compound & symmetry & system & theory & remark & result \\
\hline
K$_x$Na$_{1-x}$SbO$_3$ (x = 0.5)/K$_x$Na$_{1-x}$NbO$_3$ (x = 0.5) (substrate: PbTiO$_3$(001)) & - & - & an ML model of a dielectric-dependent hybrid with spin–orbit coupling & this method failed a lab check & electron barrier from the first layer into the second 1.3 eV \\
La$_{17.2}$Si$_{16}$Y$_{4.4}$Ti$_{2.4}$O$_{41.4}$N$_{18.6}$ glass & - & - & ML-r2SCAN & a learned potential made the glass & formation energy -2.8 eV/atom \\
LiLuZn2Te4 & R3m & - & ML-r2SCAN+rVV10 & - & hole mass 0.5 m_e \\
K$_2$SiO$_3$ & Cc, #9 & antisite silicon on the potassium sublattice, in the growth limit that most favours this defect & ML-r2SCAN with HSE06 band edges & further charges may be stable & formation energy with Fermi level in mid gap 2.1 eV \\
F-43m ZnS(111)A on Fm-3m Cs2ZrCl6(111), fit 2 & - & - & ML-r2SCAN+rVV10 with HSE06 band edges & - & valence offset (film less substrate) 2.5 eV \\
(12$\bar{3}$0)-oriented AcCl$_3$ surface & P$\bar{6}$, #174 & - & ML-r2SCAN+rVV10 & - & surface energy 0.4 J/m2 \\
P42/mnm GeO2(110) on Pnma TlAgTe(100), fit 2 & - & - & ML-r2SCAN+rVV10 with HSE06 band edges & - & valence offset (film less substrate) -3.6 eV \\
(10$\bar{1}$1)-oriented In$_2$Bi$_3$Te$_6$Pt$_2$ surface & P$\bar{3}$m1, #164 & - & ML-r2SCAN+rVV10 & - & work function 4.6 eV \\